compound & symmetry & case & method & remark & result \\
\hline
tetragonal NbZrPt$_{14}$ & No. 123 & - & ML-r2SCAN & - & formation energy from the elements -0.49 eV per atom \\
Li2SnGeBr6 & R3 & - & ML-HSE06 & - & estimated electronic band gap 3.65 eV \\
cubic Al$_{8}$As$_{7}$P & No. 216 & As$_\text{i}$ & ML-HSE06 & further charges may be stable & charge-state transition level (0/-) referenced to the VBM 1.27 eV \\
Ba3Ra3Lu2B2O12 & I4/mmm & - & ML-r2SCAN & - & optical dielectric constant 3.82 \\